Values estimated by a neural network for known or invented materials:

SrLa3Br9Cl2 [P1, #1] was studied in ML-r²SCAN+rVV10, where its F_vib including zero-point energy at 1000 K equals -501 meV per atom.